Crystal  Space group  Method  Predicted band-gap energy [eV]
Hf3Cu9Ba2  Fd-3m  ML-PBEsol  0.00